ML estimates:

When O4SiV (Cmmm, orthorhombic) (at 300 K) is calculated with ML-r2SCAN+U, the monoisotopic lattice thermal conductivity is 35 W/m-K. We ran ML-r2SCAN on GaMo3S8V (R3m, rhombohedral) (temperature: 300) and found that its r2SCAN-BTE orientationally averaged lattice thermal conductivity at room temperature in the isotopically pure limit is 14.6 W/m-K. We ran ML-r2SCAN on AsGa2P2Sc (Imm2, orthorhombic) (temperature: 300) and found that its r2SCAN-BTE orientationally averaged lattice thermal conductivity at room temperature in the isotopically pure limit is 18.6 W/m-K. We ran ML-r2SCAN+rVV10 on NaPSSnZn (R3m, rhombohedral) (temperature: 300) and found that its r2SCAN-BTE orientationally averaged lattice thermal conductivity at room temperature in the isotopically pure limit is 3.19 W/m-K. When Bi2MgMnS4Cl2 (C2/m) (temperature: 300) is calculated with ML-r2SCAN+rVV10, the r2SCAN-BTE orientationally averaged lattice thermal conductivity at room temperature in the isotopically pure limit is 1.40 W/m-K. When Ga2RuS5 (P1, triclinic) is calculated with ML-r2SCAN, the r2SCAN-BTE orientationally averaged lattice thermal conductivity at room temperature in the isotopically pure limit is 13.3 W/m-K. When Ba8Mn4O13 (C2) (at 300 K) is calculated with ML-r2SCAN+U, the monoisotopic lattice thermal conductivity is 2.03 W/m-K. We ran ML-r2SCAN on Al5F9O3 (Cmcm, orthorhombic) (at 300 K) and found that its monoisotopic lattice thermal conductivity is 10.9 W/m-K.